Nd2Y11Er3O24 (neodymium yttrium erbium oxide) in P-1 / ML-HSE06 (remark: 4f levels left out) / estimated electronic band gap: 5.69 eV
Ir3Pb/a-HfO2 interface, with 2 interfacial O atoms per nm² / ML-r²SCAN (remark: a learned potential made the glass; this method failed a lab check) / EWF: 4.87 eV
non-crystalline Se0.7Sn0.3 / ML-r²SCAN with HSE06's shift (remark: a learned potential made the glass; this method failed a lab check) / estimated Tauc gap energy ET: 1.08 eV
CeCd3P3 (cerium cadmium phosphide) in P63/mmc, Cd_i diffusion, ion charge: 3, path: the easiest / ML-r²SCAN on a learned potential's paths / migration barrier: 0.38 eV
film of Al(111) on Fe2P-type Pd2Si(10−11) / ML-r²SCAN+rVV10 (remark: this method failed a lab check) / work of separation (WoS): 2.45 J/m2
KGaS2 (potassium gallium sulfide) in P-1 / ML-r²SCAN / shear elastic modulus: 10.7 GPa
amorphous As66La29Sr5 oxynitride with 10% N / ML-HSE06 (remark: a learned potential made the glass) / estimated Eg including tail states: 4.19 eV
Sc2Cr3GaO9 (scandium chromium gallium oxide) in Pna21, (110) surface plane / ML-r²SCAN / surface energy γ: 1.69 J/m2
zircon-type ZrSiO4(100) on β-ThCl4(101) / ML-r²SCAN+rVV10 (remark: this method failed a lab check) / work of interfacial separation: 0.75 J/m2
Cs2VTe2S in C2/m / ML-HSE06 / estimated electronic band gap: 1.91 eV
crystalline Mo3Zn on amorphous ZrO2 with 7 O/nm² between them / ML-r²SCAN (remark: a learned potential made the glass; this method failed a lab check) / EWF: 4.50 eV
Mg3Ge2O5(OH)4 bilayer (space group No. 185) / ML-r²SCAN+rVV10 (remark: this method failed a lab check) / interlayer separation energy: 0.348 J/m2